Compound; Space group; Theory; Bulk modulus K [GPa]
LiZn2In2Ga6; P2/m; ML-r²SCAN; 53
Ag2MgO2; R-3m; ML-r²SCAN; 128